amorphous Si55Sc34Al11 oxynitride with 17% N | ML-DFT-r2SCAN (remark: a learned potential made the glass) | energy of formation per atom: -2.84 eV per atom
triclinic Ga<sub>6</sub>Co<sub>3</sub>Mn<sub>3</sub>Zr (P-1) | ML-DFT-r2SCAN | formation energy: -0.28 eV per atom